Estimates, from a fitted model

Columns: ML-estimated energy gap [electron-volts]; ML-estimated formation enthalpy [eV/atom]; ML-estimated point of fusion [K]; ML-estimated modulus of rigidity [GPa]
Ca2Si0.94Cu0.06Se4 | 2.61 -1.53 1389 19.2
BaHoCuTe3 | 1.32 -1.40 1474 20.7
HgZn2Te2.91O0.09 | 0.90 -0.42 1156 19.6
Ag2GeO0.09S2.91 | 1.99 -0.32 963 15.0
Sn0.88Ge0.12Se | 0.85 -0.42 917 17.1
Na2Sb4O11 | 3.36 -1.72 1544 69
Na0.2Cd0.95Be0.05P2 (#98) | 1.54 -0.22 1006 25.8
Ag0.75Na0.25F | 3.19 -1.54 754 12.5
Ba0.08Sr0.92F2 | 10.60 -4.23 1627 33.5
Cs2TiS4Au2 | 2.35 -1.08 1188 13.5
Gd2TiCoS6 | 0.41 -1.69 1564 41.0
CsK(PSe4)2 | 2.29 -0.56 726 7.1
K0.9Cs0.1PrCdTe3 | 1.80 -1.21 1245 12.3
Ba2CrGaTe5 | 0.55 -1.11 1228 16.8
Lu0.05Yb0.95Bi2Se4 | 0.52 -0.85 1251 20.3
Cs2P1.9As0.1PdSe6 | 1.62 -0.69 813 7.1
Sn2SbS1.27Se0.73I3 | 1.56 -0.39 679 10.3
ZnGa4Sb4S | 0.91 -0.32 1075 31.7
RbTbO2 | 5.03 -2.99 2107 51
HoFe0.4Ga0.6O3 | 2.49 -2.99 1913 81
Bi2Te2Se0.9O0.1 | 0.27 -0.22 863 19.1
RbNi4B3O9 | 3.40 -1.96 1675 50
NdHg3(TeF3)2 | 2.84 -2.02 940 17.6
Bi1.94Gd0.06O3 | 3.07 -1.31 1195 30.4